Q: What does ML-DFT-r2SCAN give for Sc2Ni3IrSi4 (P-4m2)?
A: The hydrostatic bulk modulus is 173 GPa.